Calculated results with some random noise added

Q: What does approximate HSE06 give for Ca on Y's site in cubic Y2O3 (Ia-3) (remark: the host may rearrange around Ca_Y(+1))?
A: The (+/0) donor level above the valence band is 0.67 eV.

Q: What does approximate HSE06 give for the (Ti(Hf) + B(Si)) complex in hafnium(IV) silicate (HfSiO4) (I41/amd, #141) (remark: the host may rearrange around B_Si–Ti_Hf(+1); the host may rearrange around B_Si–Ti_Hf(+2))?
A: The (2+/+) double donor level above the valence band is 0.03 eV.

Q: What does approximate HSE06 give for C on Al's site next to Si on Al's site in α-Al2O3 (R-3c)?
A: The (3+/2+) triple donor level above the valence band is 0.08 eV.

Task: estimate the approximate HSE06 result for N on C's site next to interstitial H in 3C-SiC (F-43m).
Answer: (2+/0) transition level above the valence band 1.66 eV

Task: estimate the approximate HSE06 result for the (S(O) + Nb(Hf)) complex in m-hafnium(IV) oxide (remark: some electrons of Nb_Hf–S_O(-2) may be the host's own; a level of Nb_Hf–S_O may be missing).
Answer: (−/2−) double acceptor level above the valence band 5.05 eV

Q: What does approximate HSE06 give for the (N(As) + As(Ga)) complex in zinc-blende gallium monoarsenide (F-43m, #216) (remark: at or just beyond a band edge in HSE06)?
A: The (+/0) donor level above the valence band is 0.11 eV.

Q: What does approximate HSE06 give for the (F(O) + F(O)) complex in wurtzite beryllium monoxide?
A: The (0/2−) transition level above the valence band is 7.7 eV.

Task: estimate the approximate HSE06 result for F on O's site next to W on In's site in InGaZnO4 (P2/m) (an ordered alloy) (remark: F_O–W_In(+4) may not be converged).
Answer: (4+/3+) transition level above the valence band 1.82 eV

Task: estimate the approximate HSE06 result for Ti on Mg's site next to interstitial H in MgO (Fm-3m).
Answer: (+/0) donor level above the valence band 3.84 eV

Q: What does approximate HSE06 give for Sb on Si's site next to Sb on Si's site in diamond cubic Si (Fd-3m)?
A: The (+/0) donor level above the valence band is 1.01 eV.

Q: What does approximate HSE06 give for the V(O) defect in cubic ceric oxide (remark: a lower state of v_O(+1) may be missing)?
A: The (2+/+) double donor level above the valence band is 2.83 eV.

Task: estimate the approximate HSE06 result for C on O's site next to C on Si's site in alpha-quartz SiO2 (P3221).
Answer: (2+/+) double donor level above the valence band 1.91 eV

Task: estimate the approximate HSE06 result for Zn on Sn's site next to a vacancy of O in rutile SnO2 (P42/mnm).
Answer: (2+/+) double donor level above the valence band 0.57 eV

Task: estimate the approximate HSE06 result for the Al(Sc) defect in cubic scandium sesquioxide (Ia-3, #206).
Answer: (0/−) acceptor level above the valence band 5.78 eV

Task: estimate the approximate HSE06 result for the (V(Zn) + V(Zn)) complex in wurtzite zinc monoxide (P63mc, #186) (remark: v_Zn–v_Zn(-4) may not be converged).
Answer: (3−/4−) transition level above the valence band 2.5 eV

Q: What does approximate HSE06 give for Hf on In's site next to a vacancy of O in bixbyite In2O3 (Ia-3)?
A: The (3+/2+) triple donor level above the valence band is 2.63 eV.

Task: estimate the approximate HSE06 result for the (Cl(O) + C(O)) complex in monoclinic gallium sesquioxide (remark: C_O–Cl_O(+5) may not be converged; the host may rearrange around C_O–Cl_O(+5)).
Answer: (5+/+) transition level above the valence band 2.05 eV

Q: What does approximate HSE06 give for the Cd(Ga) defect in wurtzite gallium mononitride (P63mc, #186)?
A: The (0/−) acceptor level above the valence band is 0.69 eV.

Q: What does approximate HSE06 give for the (Nb(Zr) + C(O)) complex in m-zirconium(IV) oxide (remark: C_O–Nb_Zr(+7) may not be converged; the host may rearrange around C_O–Nb_Zr(+5); C_O–Nb_Zr(+5) may not be converged)?
A: The (7+/5+) transition level above the valence band is 2.57 eV.

Q: What does approximate HSE06 give for the (H(i) + Ta(Hf)) complex in hafnium zirconate (HfZrO4) (Pc, #7) (long-range-ordered alloy) (remark: some electrons of Ta_Hf–H_i(-3) may be the host's own; some electrons of Ta_Hf–H_i(-5) may be the host's own; Ta_Hf–H_i(-5) may not be converged)?
A: The (3−/5−) transition level above the valence band is 4.94 eV.